A substitutional C impurity at the P site (C_{P}) in Na5Be2P8 (P21/c, no. 14) (in the growth that favours it most) was studied in ML-r²SCAN with HSE06 band edges (remark: further charges may be stable), where its defect formation energy with EF halfway between the VBM and CBM equals 2.2 eV.

Within ML-PBEsol with spin–orbit coupling, LaSn (Cmcm) is found to have a resistivity ρ at 300 K of 56 micro-ohm cm.

LaScAl3SeO7 (C222, no. 21) was studied in ML-r²SCAN+U and HSE06, where its static dielectric constant equals 14.

CrRh2Al4 (Fddd, no. 70) was studied in ML-r²SCAN, where its G equals 75 GPa.

Within ML-r²SCAN with HSE06 band edges, the interface between SrSi and ZnO(10-10) (remark: this method failed a lab check) is found to have a Schottky barrier to the conduction band of -0.4 eV.

Y2P7O17 (P3c1, no. 158) was studied in ML-rev-vdW-DF2, where its estimated bandgap energy equals 2.7 eV.

amorphous Ga65In26Zn9 oxide was studied in ML-r²SCAN+rVV10 (remark: a learned potential made the glass), where its Young's modulus of elasticity equals 112 GPa.

Within ML-r²SCAN with HSE06 band edges, a Ge vacancy defect (Vac_{Ge}) in Al4GeO8 (C2/m, no. 12) (in the growth that favours it most) (remark: further charges may be stable) is found to have a defect formation energy with EF halfway between the VBM and CBM of 6.3 eV.